Machine-learning estimates, not calculations

| Compound | Method | Remark | Work of separation [J/m²] |
|---|---|---|---|
| BiTi8O7(010) [Cmmm] deposited on LaSeF(10-12) [P63/mmc] | ML-predicted r2SCAN+rVV10 | this method failed a lab check: work of separation | 1 |
| Pnma Cr3C2(101) on P63/mmc Ti(10-10) | ML-predicted r2SCAN+rVV10 | - | 5.7 |
| Re(0001)/rock salt-type MgO(001) | ML-predicted r2SCAN+rVV10 | this method failed a lab check: a work of adhesion's change between two substrates | 0.9 |
| Zr2Si(001) [I4/mcm] deposited on Y2Si2O7(110) [C2/m] | ML-predicted r2SCAN+rVV10 | this method failed a lab check: work of separation | 1.7 |
| Cu(110) [Fm-3m] deposited on ZrTe3(001) [P21/m] | ML-predicted r2SCAN+rVV10 | - | 1.3 |
| W2C(101) [Pbcn] deposited on CuAu(110) [P4/mmm] | ML-predicted r2SCAN+rVV10 | - | 3.6 |
| CdBr2(0001) [P63mc] deposited on GaP(111)B [F-43m] | ML-predicted r2SCAN+rVV10 | - | 0.3 |
| V(110)/TiAl-terminated antiperovskite-type Ti3AlN(001) | ML-predicted r2SCAN+rVV10 | this method has passed no lab check, and failed one on pairs that react | 3.7 |
| R-3c Ni3C(11-23) on P63/mmc Zn(0001) | ML-predicted r2SCAN+rVV10 | - | 2.8 |
| Im-3m W(110) on F-43m CuBr(111)A | ML-predicted r2SCAN+rVV10 | this method failed a lab check: work of separation | 1.7 |
| BaSiN2(010) [Cmce] deposited on Zn2PN3(100) [Cmc21] | ML-predicted r2SCAN+rVV10 | - | 0.6 |
| YCrO3(001) [Pnma] deposited on LiCoO2(0001) [R-3m] | ML-predicted r2SCAN+rVV10 | - | 0.9 |
| Rh(110) [Fm-3m] deposited on PdCu3(110) [Pm-3m] | ML-predicted r2SCAN+rVV10 | - | 5 |
| CdZnTe2(001) [P-4m2] [zincblende (100)] deposited on BaSnO3(100) [Pm-3m] | ML-predicted r2SCAN+rVV10 | - | 1 |
| P63/mmc NiAs(10-10) on P-3m1 Ge2As2Te5(0001) | ML-predicted r2SCAN+rVV10 | this method failed a lab check: work of separation | 0.4 |
| NiB(010) [Cmcm] deposited on TiAl(001) [P4/mmm] | ML-predicted r2SCAN+rVV10 | - | 4.5 |
| KMgF3(110) [Pm-3m] deposited on TlBiS2(0001) [R-3m] | ML-predicted r2SCAN+rVV10 | - | 0.2 |
| Mo3Ga(100) [Pm-3n] deposited on SrTl(100) [Pm-3m] | ML-predicted r2SCAN+rVV10 | - | 2.4 |
| Nb(110) [Im-3m] deposited on Cr(111) [Im-3m] | ML-predicted r2SCAN+rVV10 | - | 3.6 |
| R-3 NiTiO3(0001) on P41212 TeO2(101) | ML-predicted r2SCAN+rVV10 | - | 1.3 |
| Al3Sc(111)/zircon-type ScPO4(100) | ML-predicted r2SCAN+rVV10 | this method failed a lab check: a work of adhesion's change between two substrates | 0.7 |
| Pt2Ge(10-10) [P-62m] deposited on FeAs2(010) [Pnnm] | ML-predicted r2SCAN+rVV10 | this method failed a lab check: work of separation | 2.1 |
| BaO(100) [Fm-3m] deposited on BaCO3(101) [Pnma] | ML-predicted r2SCAN+rVV10 | - | 0.6 |
| CoGe(001) [C2/m] deposited on Li3N(10-10) [P6/mmm] | ML-predicted r2SCAN+rVV10 | this method failed a lab check: work of separation | 2 |